formula & method & remark & interfacial work of separation [J/m²] \\
\hline
P63mc ZnO(11-20) on I-42d CuInSe2(101), fit 3 & ML-r²SCAN+rVV10 & this method failed a lab check & 0.7 \\
tetragonal VNi$_{3}$(112) deposited on hexagonal Si$_{3}$N$_{4}$(10-10) & ML-r²SCAN+rVV10 & this method failed a lab check & 3.2 \\
Fm-3m BaF2(111) on P-421m AgYTe2(001) & ML-r²SCAN+rVV10 & this method failed a lab check & 0.6 \\
cubic HfO$_{2}$(110) deposited on tetragonal CuInS$_{2}$(101), coincidence cell 2 & ML-r²SCAN+rVV10 & this method failed a lab check & 1.0 \\
half-Heusler ZrCoBi(110) deposited on rhombohedral Zr$_{3}$O(0001) & ML-r²SCAN+rVV10 & this method failed a lab check & 3.7 \\
orthorhombic antiperovskite Sr$_{3}$SiO(010) deposited on 6H SiC(10-10) & ML-r²SCAN+rVV10 & this method failed a lab check & 2.5 \\
orthorhombic PtGe(011) deposited on cubic Ir(111) & ML-r²SCAN+rVV10 & this method failed a lab check & 3.0 \\
tetragonal Sn(110) deposited on hexagonal SrPd$_{5}$(0001) & ML-r²SCAN+rVV10 & this method failed a lab check & 3.2 \\
Pa-3 CuS2(100) on Pm-3m ScRh3(100) & ML-r²SCAN+rVV10 & this method failed a lab check & 3.5 \\
Pna21 MgGeN2(010) on I-42d CuBSe2(101) & ML-r²SCAN+rVV10 & this method failed a lab check & 1.2 \\
fcc Pd(111) deposited on trigonal ZrS$_{2}$(0001) & ML-r²SCAN+rVV10 & this method failed a lab check & 1.4 \\
scheelite-type HfGeO$_{4}$(001) deposited on cubic TiN(100) & ML-r²SCAN+rVV10 & this method failed a lab check & 1.5 \\